According to ML-r2SCAN, quasi-harmonic to first order, Ta6Cu8Ir15 in Fm-3m, cubic has a direction-averaged linear expansion coefficient αL(300 K) computed with the r2SCAN functional of 7.4 ppm/K.
At the ML-r2SCAN+rVV10 level, non-crystalline Si23Sb17Te60 (remark: a learned potential made the glass) shows a gravimetric density of 4.85 g/cm3.
According to ML-r2SCAN+rVV10, a face-centered cubic gold (100)/orthorhombic distrontium silicide (001) junction (remark: this method failed a lab check) has a separation work of 2.16 J/m^2.
At the ML-r2SCAN+U and HSE06 level, LaMoF6 in C2/m, monoclinic shows a static dielectric constant ε0 of 8.1.